Values estimated by a neural network for real and hypothetical materials (not first-principles results).

ML-r²SCAN run on Sr3GeO5 (space group I4cm) finished: r2SCAN electronic dielectric constant = 3.39
ML-r²SCAN run on Sb4Mo4PdPt19 (space group P4/nbm) finished: estimated electronic band gap = 0.00 eV
ML-r²SCAN run on DyCuOSe (space group Cm) finished: effective mass of holes = 0.89 m_e
ML-r2SCAN with HSE06 band edges run on AgZn3GaS5 (space group P1), Zn-site Al (remark: further charges may be stable) finished: (+/0) defect level above the top of the valence band = 2.86 eV
ML-HSE run on Cu2H7C7N7 (space group P63/mmc), (10-10) surface, from the bulk band edges finished: IP = 6.15 eV
ML-r2SCAN+rVV10 run on Sr12Ca4BiAs3S10 (space group R3m), neutral S monovacancy, μ_S at the S-rich limit finished: formation enthalpy = 5.46 eV
ML-r²SCAN run on Ni4As2O9 (space group P-3c1), (Ni_As + As_Ni) defect complex, charge: 0 finished: formation energy of a close antisite pair = 2.14 eV
ML-r2SCAN on a learned potential's paths run on DyMn2Si2 (space group I4/mmm), Mn vacancy migration, path: the easiest finished: diffusion energy barrier = 1.89 eV